Predictions of a model fitted to DFT (not simulated directly)

1. NiTe2–1L WSSe (S side down) interface: ML-r2SCAN+rVV10 work per unit area to rigidly separate the interface 0.3 J/m²
2. CoSi2(110)–1L ZrNCl interface: ML-r2SCAN+rVV10 work per unit area to rigidly separate the interface 0.3 J/m²
3. Mo(110)–1L GaSe interface: ML-r2SCAN+rVV10 work per unit area to rigidly separate the interface 1.4 J/m²
4. Cu3Au(111)–1L MoS2 interface: ML-r2SCAN+rVV10 work per unit area to rigidly separate the interface 0.8 J/m²
5. CoSi2(111)–1L BiOI interface: ML-r2SCAN+rVV10 work per unit area to rigidly separate the interface 0.3 J/m²
6. Ir(111)–1L phosphorene interface: ML-r2SCAN+rVV10 work per unit area to rigidly separate the interface 3.4 J/m²
7. Cu(111)–1L SnS2 interface: ML-r2SCAN+rVV10 work per unit area to rigidly separate the interface 2.0 J/m²
8. Pb(110)–1L α-In2Se3 (tetrahedral In down) interface: ML-r2SCAN+rVV10 work per unit area to rigidly separate the interface 0.3 J/m²